Estimates for ideal, clean interfaces

At the ML-estimated r2SCAN+rVV10 level, the hexagonal ruthenium(0001)/rutile-type ruthenium dioxide (100) interface shows a work of separation of 2.87 J m-2.